Estimated by a model fitted to DFT

cubic Laves phase ZrW₂(100)/pyrochlore Bi₂Ru₂O₇(111) / estimated r2SCAN+rVV10 / work of separation W_sep 4.4 J/m2
Os(0001) on a CaO(110) substrate / estimated r2SCAN+rVV10 (remark: this method failed a lab check: a work of adhesion's change between two substrates) / work of separation W_sep 1.5 J/m2
rhombohedral AgScO₂(0001)/cubic Cs₂SnCl₆(111) / estimated r2SCAN+rVV10 / work of separation W_sep 0.7 J/m2
cubic ScPd₃(111)/α-Pt₂Si(112) / estimated r2SCAN+rVV10 / work of separation W_sep 3.3 J/m2
Pm-3m CsCl(110) on Fm-3m CaS(100) / estimated r2SCAN+rVV10 / work of separation W_sep 0.4 J/m2
Fm-3m Pd(100) on Fd-3m MgAl2O4(111) / estimated r2SCAN+rVV10 (remark: this method failed a lab check: work of separation) / work of separation W_sep 2 J/m2
fcc Pt(110)/orthorhombic LaInO₃(100) / estimated r2SCAN+rVV10 (remark: this method failed a lab check: work of separation) / work of separation W_sep 2.1 J/m2
C2/c NdNbO4(22-1) on R-3m Th3N4(0001) / estimated r2SCAN+rVV10 / work of separation W_sep 1.9 J/m2
rhombohedral MoB₂(101̄1)/hexagonal SrIn₂P₂(0001) / estimated r2SCAN+rVV10 (remark: this method failed a lab check: work of separation) / work of separation W_sep 2.4 J/m2
cubic SrTiO₃(110)/orthorhombic ScAlN₂(010) [wurtzite (10-10)] / estimated r2SCAN+rVV10 / work of separation W_sep 1.7 J/m2
PbFCl-type NdOCl(001)/B1 KI(100) / estimated r2SCAN+rVV10 / work of separation W_sep 0.2 J/m2
I41/amd Sn(101) on P4/mmm NbRu(110) / estimated r2SCAN+rVV10 / work of separation W_sep 3.1 J/m2
tetragonal CuAu(110)/ε-Cu₁₅Si₄(110) / estimated r2SCAN+rVV10 / work of separation W_sep 2.9 J/m2
C49 ZrSi₂(001)/orthorhombic CaTiO₃(001) / estimated r2SCAN+rVV10 (remark: this method failed a lab check: work of separation) / work of separation W_sep 1.3 J/m2
cubic LaRu₂(110)/cubic Li₃Sb(110) / estimated r2SCAN+rVV10 (remark: this method failed a lab check: work of separation) / work of separation W_sep 1.9 J/m2
trigonal MgO₂H₂(0001)/rhombohedral La₄Ti₃O₁₂(011̄2) / estimated r2SCAN+rVV10 / work of separation W_sep 1 J/m2
cubic Laves phase YPt₂(111)/fluorite ThO₂(111) / estimated r2SCAN+rVV10 (remark: this method failed a lab check: work of separation) / work of separation W_sep 1.2 J/m2
tetragonal BaTe₂(112)/rhombohedral RbSmSe₂(101̄1) / estimated r2SCAN+rVV10 / work of separation W_sep 0.5 J/m2
L10 NbIr(101)/monoclinic MoO₂(010) / estimated r2SCAN+rVV10 / work of separation W_sep 2.8 J/m2
AlB2-type ThNi₂(101̄0)/trigonal SrMg₂Sb₂(0001) / estimated r2SCAN+rVV10 (remark: this method failed a lab check: work of separation) / work of separation W_sep 2.1 J/m2
trigonal SrMg₂Bi₂(0001)/rhombohedral Fe₂O₃(011̄2) / estimated r2SCAN+rVV10 / work of separation W_sep 1.2 J/m2
Pm-3m Ti3AlC(111) on P-3m1 NiTe2(0001) / estimated r2SCAN+rVV10 / work of separation W_sep 2.4 J/m2
fcc Pb(111)/hexagonal LaGa₂(0001) / estimated r2SCAN+rVV10 / work of separation W_sep 1.8 J/m2
trigonal Li₂ZrF₆(101̄0)/orthorhombic Ba₂ZnAs₂(010) / estimated r2SCAN+rVV10 / work of separation W_sep 0.6 J/m2